Estimated by a model fitted to DFT

compound & functional & remark & work of separation [J m-2] \\
\hline
film of Ag (111) on Ti-terminated Ti2GaC (0001) (211 MAX structure) & ML-estimated r2SCAN+rVV10 & this method has passed no lab check, and failed one on pairs that react & 3.32 \\
V3Ge (110) [Pm-3n] deposited on Ta2GaC (0001) [P63/mmc] & ML-estimated r2SCAN+rVV10 & - & 5.02 \\
TaSi2 (10-11) [P6422] deposited on NbGe2 (10-11) [P6222] & ML-estimated r2SCAN+rVV10 & - & 3.7 \\
Zr2Ni (110) [I4/mcm] deposited on NbRh3 (111) [Pm-3m] & ML-estimated r2SCAN+rVV10 & - & 4.94 \\
C2/m NbSb2(10-1) on I4/mmm NbGa3(001) & ML-estimated r2SCAN+rVV10 & - & 1.75 \\
TaN (100) [Fm-3m] deposited on InGaN2 (110) [Pmc21] [wurtzite (10-10)] & ML-estimated r2SCAN+rVV10 & this method failed a lab check: work of separation & 1.94 \\
B6As (10-11) [R-3m] deposited on RbH (110) [Fm-3m] & ML-estimated r2SCAN+rVV10 & - & 1.25 \\
MoSe2 (0001) [P63/mmc] deposited on SrHfO3 (001) [Pnma] & ML-estimated r2SCAN+rVV10 & - & 0.4 \\
ZrSe2 (0001) [P-3m1] deposited on RbHoO2 (10-11) [R-3m] & ML-estimated r2SCAN+rVV10 & - & 0.33 \\
film of V (110) on Ta2C (01−12) (anti-CdI2 structure) & ML-estimated r2SCAN+rVV10 & this method has passed no lab check, and failed one on pairs that react & 4.63 \\
Cr3Si (100) [Pm-3n] deposited on Ho (10-10) [P63/mmc] & ML-estimated r2SCAN+rVV10 & - & 3.57 \\
PrMg (110) [Pm-3m] deposited on BaTiO3 (100) [P4mm] & ML-estimated r2SCAN+rVV10 & this method failed a lab check: work of separation & 2.39 \\
P63/mmc Mg(0001) on Fm-3m YB12(110) & ML-estimated r2SCAN+rVV10 & - & 2.53 \\
Mg (10-11) [P63/mmc] deposited on Ca4P2O (110) [I4/mmm] & ML-estimated r2SCAN+rVV10 & this method failed a lab check: work of separation & 0.7 \\
LaGa2 (10-11) [P6/mmm] deposited on FePd (001) [P4/mmm] & ML-estimated r2SCAN+rVV10 & - & 2.88 \\
NiSb (10-10) [P63/mmc] deposited on VP (10-10) [P63/mmc] & ML-estimated r2SCAN+rVV10 & - & 1.16 \\
I4/mcm Hf2Si(001) on Fm-3m AgBr(100) & ML-estimated r2SCAN+rVV10 & this method failed a lab check: work of separation & 2.35 \\
V5Si3 (110) [I4/mcm] deposited on ZnSnP2 (110) [I-42d] & ML-estimated r2SCAN+rVV10 & this method failed a lab check: work of separation & 3.1 \\
ScPt3 (110) [Pm-3m] deposited on ZnAl2O4 (100) [Fd-3m] & ML-estimated r2SCAN+rVV10 & this method failed a lab check: work of separation & 2.56 \\
CoAl (111) [Pm-3m] deposited on PdGe (011) [Pnma] & ML-estimated r2SCAN+rVV10 & - & 3.64 \\
Co (10-11) [P63/mmc] deposited on ZrN (100) [Fm-3m] & ML-estimated r2SCAN+rVV10 & - & 2.79 \\
Ba3GeO (010) [Pnma] deposited on Ag2BaSnSe4 (001) [I222] & ML-estimated r2SCAN+rVV10 & - & 1.29 \\
TaIr3 (100) [Pm-3m] deposited on InGaN2 (010) [Pmc21] [wurtzite (10-10)] & ML-estimated r2SCAN+rVV10 & this method failed a lab check: work of separation & 3.34 \\
ZrGe2 (001) [Cmcm] deposited on RbI (100) [Fm-3m] & ML-estimated r2SCAN+rVV10 & this method failed a lab check: work of separation & 0.4 \\